# Estimates from a network trained on simulations for real and hypothetical materials (not first-principles results)

When Li3Tl3Cu2Sc2S10 in P63mc is calculated with ML-HSE06 hybrid DFT, the predicted electronic band gap is 0.87 eV.

We ran ML-HSE06 hybrid DFT on AgSb3O8 in P-62m and found that its predicted electronic band gap is 1.46 eV.

When Mo12H32CuF2N4O4 in P-1 is calculated with ML-HSE06 hybrid DFT, the predicted electronic band gap is 1.02 eV.

When PdIn2SiSe6 in P-1 is calculated with ML-G0W0 with spin-orbit coupling, the predicted electronic band gap is 1.57 eV.

When C32H26O8 in P-1 is calculated with ML-HSE06 hybrid DFT, the predicted electronic band gap is 3.07 eV.

We ran ML-HSE06 hybrid DFT on Sr4LaSb3O12 in I4/mmm and found that its predicted electronic band gap is 0.00 eV.

We ran ML-HSE06 hybrid DFT on Li2YSnTe4 in P2/m and found that its predicted electronic band gap is 0.00 eV.

We ran ML-HSE06 hybrid DFT on Ga8P8H3F3 in C2/m and found that its predicted electronic band gap is 2.35 eV.